Machine-learning estimates, not calculations

According to surrogate HSE06, the (In(B)–P(B)) defect complex in cubic boron monoarsenide (F-43m, No. 216) has a binding energy of the complex for In(B)^0 + P(B)^2+ ⇌ (In(B)-P(B))^2+ (> 0 is attractive) of -0.03 eV.
At the ML-estimated HSE06 level, the (Cu(i)–Si(i)) defect complex in Si (elemental silicon) shows a binding energy of the complex for Cu(i)^0 + Si(i)^0 ⇌ (Cu(i)-Si(i))^0 (> 0 is attractive) of 1.43 eV.
At the ML-HSE06 level, the (Ag(Hf)–Ba(Hf)) defect complex in monoclinic hafnium(IV) oxide shows a binding energy of the complex for Ag(Hf)^3- + Ba(Hf)^2- ⇌ (Ag(Hf)-Ba(Hf))^5- (> 0 is attractive) of -0.67 eV.
At the ML-HSE06 level, the (Pt(C)–Sc(Si)) defect complex in 4H-carborundum shows a binding energy of the complex for neutral pair from neutral constituents (> 0 is attractive) of 2.32 eV.
According to ML-predicted HSE06, the (Ti(Zr)–K(i)) defect complex in HfZrO4 (hafnium zirconate) (Pc, No. 7) (ordered mixed crystal) has a binding energy of the complex for Ti(Zr)^2- + K(i)^+ ⇌ (Ti(Zr)-K(i))^- (> 0 is attractive) of 0.87 eV.
At the estimated HSE06 level, the (C(Al)–Sr(La)) defect complex in rhombohedral perovskite lanthanum aluminium oxide shows a binding energy of the complex for C(Al)^+ + Sr(La)^- ⇌ (C(Al)-Sr(La))^0 (> 0 is attractive) of 0.32 eV.
According to ML-estimated HSE06, Zn on In's site next to interstitial vanadium (V, which isn't a vacancy) in bixbyite In2O3 (Ia-3) has a binding energy of the complex for neutral pair from neutral constituents (> 0 is attractive) of 2.97 eV.
At the estimated HSE06 level, the (C(N)–Mn(i)) defect complex in β-trisilicon tetranitride shows a binding energy of the complex for C(N)^- + Mn(i)^+ ⇌ (C(N)-Mn(i))^0 (> 0 is attractive) of 1.57 eV.